Values estimated by a neural network for possibly hypothetical materials (not calculations).

Calculations on Ni at an interstitial site (Niᵢ) in InSiAs (Imm2, orthorhombic) with an ML model of the study of a defect (r2SCAN+rVV10, against HSE06's band edges) (remark: further charges may be stable) yield a mid-gap defect formation energy in the most favourable chemical-potential limit of 1.91 eV.
Calculations on In₃VAlTi₈Mg₃ (P2₁/m, monoclinic) with ML-r²SCAN yield a plasma frequency of 1.42 eV.
With ML-r²SCAN, we obtain for the lithium bismuth oxide Li₁₀Bi₁₀O₁₉ (Imm2, orthorhombic) an ε_elec from r2SCAN of 5.68.
Calculations on the BaZrO₃/SrSnO₃ heterojunction on a (001) Sr₀.₅Pb₀.₅Zr₀.₂₅Hf₀.₇₅O₃ substrate with an ML model of a dielectric-dependent hybrid + SOC (remark: this method failed a lab check) yield a valence band offset ΔEv (positive if lower in SrSnO₃) of 0.19 eV.
With ML-r2SCAN, quasi-harmonic to first order, we obtain for the lithium aluminum gallium boride Li₄AlGa₂B₂ (I4/mmm, tetragonal) a mean linear thermal expansion coefficient at 300 K from r2SCAN of 23.5 ×10⁻⁶ K⁻¹.
Calculations on the calcium titanium oxide CaTi₂O₅ (Cmcm, orthorhombic) with ML-r²SCAN yield a CBM effective mass of 1.95 m₀.
Calculations on intermetallic SrYZnIn (F4̄3m, cubic) with ML-r²SCAN yield a G of 27.6 GPa.
Calculations on the strontium calcium selenide SrCaSe₂ (P4/nmm, tetragonal) with ML-r2SCAN+rVV10 yield a mh* of 0.81 m₀.
With ML-r²SCAN, we obtain for AgBS2 (I-42d) an ε_elec from r2SCAN of 7.12.
With ML-r2SCAN+rVV10 with HSE06 band edges, we obtain for the cubic HoTe(100)/cubic TiPtGe(100) interface (remark: this method failed a lab check; 4f levels left out) an n-type Schottky barrier of 0.91 eV.
With an ML model of a learned potential, we obtain for non-crystalline germanium-arsenic-sulfur (56 at.% Ge, 25 at.% As and 19 at.% S) a ρ_mass of 4.46 g/cm3.
With ML-r²SCAN, we obtain for a dilute Pd dopant in rhodium metal a solution energy relative to the elemental solute of 0.32 eV.
Calculations on Ca₄Sb₂O₉ (P3̄c1, trigonal) with ML-HSE yield an ε_inf of 3.28.
With ML-r²SCAN, we obtain for Tl solute in Ag at 800 K a Gibbs energy of GB segregation of -0.23 eV.
Calculations on orthorhombic ScAlN₂(010) [wurtzite (10-10)]/cubic SrZrO₃(100) with ML-r2SCAN+rVV10 (remark: this method failed a lab check) yield a separation work of 2.24 J/m².
With ML-r²SCAN, we obtain for non-crystalline Si₃₃.₇P₁.₉Ba₁.₁Al₁.₁O₃₆.₇N₂₅.₅ (remark: a learned potential made the glass) a low-frequency dielectric constant of 6.16.